Formula  Method  Remark  Electron barrier [eV]
ZrRh3 on GaAs(110)  ML-r²SCAN with HSE06 band edges  this method failed a lab check  0.57